Surrogate-model predictions for real and hypothetical materials (not calculations)

When the interface of GaSb0.625As0.375 with In0.1875Al0.75Ga0.0625As0.8125Sb0.1875, strained to InP (001) is calculated with ML-HSE06+SOC (remark: this method failed a lab check), the conduction band discontinuity ΔEc (positive if higher in In0.1875Al0.75Ga0.0625As0.8125Sb0.1875) is 0.29 eV.
When the interface of Ga0.75In0.25P with Zn0.8125Mg0.1875S0.4375Se0.5625, strained to GaAs (001) is calculated with ML-HSE06+SOC (remark: this method failed a lab check), the conduction band discontinuity ΔEc (positive if higher in Zn0.8125Mg0.1875S0.4375Se0.5625) is -0.06 eV.
We ran ML-HSE06+SOC on AlP0.625Sb0.375/Zn0.125Mg0.875S on GaAs(001) (remark: this method failed a lab check) and found that its conduction band discontinuity ΔEc (positive if higher in Zn0.125Mg0.875S) is 0.30 eV.
When the interface of AlP with AlP0.1875As0.8125, strained to GaAs (001) is calculated with ML-HSE06+SOC (remark: this method failed a lab check), the conduction band discontinuity ΔEc (positive if higher in AlAs0.8125P0.1875) is 0.35 eV.